Estimated by a model fitted to DFT

surrogate HSE06 gives Ga_{Zr}-Vac_{Zr} in monoclinic ZrO2 a binding energy (positive if they attract) (Fermi level at the conduction band's bottom) of -0.16 eV.
ML-HSE06 predicts that Te_{O}-Cu_{i} in alpha-quartz SiO2 has a binding energy (positive if they attract) (Fermi level at the valence band's top) of -1.7 eV.
surrogate HSE06 predicts that Be_{W}-Re_{W} in 2H-WSe2 (P63/mmc, no. 194) has a binding energy (positive if they attract) (between neutral defects) of 1.37 eV.
ML-predicted HSE06 predicts that Cu_{i}-Ni_{i} in diamond (C) has a binding energy (positive if they attract) (Cu_i(0) + Ni_i(0) → Cu_i–Ni_i(0)) of 1.57 eV.